{"compound": "SrLaCuSe3", "space_group": "Cmcm", "system": "(011) surface, from the bulk band edges", "method": "ML-r2SCAN meta-GGA", "ionization energy [eV]": 5.55}
{"compound": "Li7Ca2CuN4(110) slab", "space_group": "Imm2", "system": "from the bulk band edges", "method": "ML-r2SCAN meta-GGA", "ionization energy [eV]": 2.37}
{"compound": "Ti2V5O14(100) slab", "space_group": "P2/c", "system": "from the bulk band edges", "method": "ML-HSE06 hybrid DFT", "ionization energy [eV]": 7.25}
{"compound": "NdCrSe3(103) slab", "space_group": "Pnma", "system": "from the bulk band edges", "method": "ML-r2SCAN meta-GGA", "remark": "4f levels left out", "ionization energy [eV]": 5.07}
{"compound": "WN2(10-12) slab", "space_group": "P6_3/mmc", "system": "from the bulk band edges", "method": "ML-r2SCAN meta-GGA", "ionization energy [eV]": 5.30}
{"compound": "SiSe2", "space_group": "I-43m", "system": "(111) surface, from the bulk band edges", "method": "ML-r2SCAN+rVV10", "ionization energy [eV]": 6.61}
{"compound": "As2O5(110) slab", "space_group": "Fdd2", "system": "from the bulk band edges", "method": "ML-r2SCAN meta-GGA", "ionization energy [eV]": 9.81}
{"compound": "Cs4Hf6Cu4SbRhSe17", "space_group": "C2/m", "system": "(112) surface, from the bulk band edges", "method": "ML-HSE06 hybrid DFT", "ionization energy [eV]": 4.77}
{"compound": "Sr2CuFeO3S(101) slab", "space_group": "P4/nmm", "system": "from the bulk band edges", "method": "ML-r2SCAN meta-GGA", "ionization energy [eV]": 3.50}
{"compound": "CuAuGeS3(10-2) slab", "space_group": "P2_1/m", "system": "from the bulk band edges", "method": "ML-HSE06 hybrid DFT", "ionization energy [eV]": 5.70}
{"compound": "BeAs2(001) slab", "space_group": "C2/c", "system": "from the bulk band edges", "method": "ML-r2SCAN meta-GGA", "ionization energy [eV]": 4.77}
{"compound": "Sr2GeO4(110) slab", "space_group": "I4/mmm", "system": "from the bulk band edges", "method": "ML-r2SCAN meta-GGA", "ionization energy [eV]": 6.26}
{"compound": "Sr2Ca2As2O", "space_group": "I4/mmm", "system": "(001) surface, from the bulk band edges", "method": "ML-r2SCAN+rVV10", "ionization energy [eV]": 3.12}
{"compound": "CuMg2O3(201) slab", "space_group": "C2/m", "system": "from the bulk band edges", "method": "ML-r2SCAN meta-GGA", "ionization energy [eV]": 4.25}
{"compound": "LiSrCl3(031) slab", "space_group": "Pnma", "system": "from the bulk band edges", "method": "ML-HSE06 hybrid DFT", "ionization energy [eV]": 8.38}
{"compound": "y-Y2Si2O7(12-1) slab", "system": "from the bulk band edges", "method": "ML-HSE06 hybrid DFT", "ionization energy [eV]": 8.42}